rhombohedral BaNiF6(11-20) on monoclinic As2S3(010) by ML-r²SCAN+rVV10 (remark: this method failed a lab check) → work of separation 0.36 J/m²
Al0.5625Ga0.4375N/Mg0.125Cd0.125Zn0.75O interface on a (0001) ZnO substrate by ML-HSE06 with spin–orbit coupling (remark: this method failed a lab check) → electron barrier from the first layer into the second -1.12 eV
non-crystalline Si0.47Ta0.29Ti0.24O2.145 by ML-r2SCAN meta-GGA (remark: a learned potential made the glass) → formation energy -2.93 eV/atom
C13H12ClSr3O4 (C2/c) by ML-r²SCAN+rVV10 → hole mass 9.2 m_e